| compound | symmetry | theory | imaginary part of the interband dielectric function at 5 eV |
|---|---|---|---|
| Sc4SiCl3 | Cmmm | ML-r2SCAN | 4.42 |
| CoV5W6 | Immm | ML-r2SCAN | 18.7 |
| Nd10Y5GaBi8Te7 | Pmm2 | ML-r²SCAN+rVV10 | 9.7 |
| Ca3Ir2Al9 | Immm | ML-r2SCAN | 7.55 |